Machine-learning estimates, not calculations

At the ML-estimated r2SCAN+rVV10 level, titanium aluminide (101) bonded to SrO-terminated strontium titanate (001) (cubic perovskite type) (remark: this method failed a lab check: a work of adhesion's change between two substrates) shows a work of separation of 1 J/m².
According to ML-estimated r2SCAN+rVV10, a R-3m Pt2Te3(0001)/P4_2/nmc Nb4O5(201) stack has a work of separation of 1.1 J/m².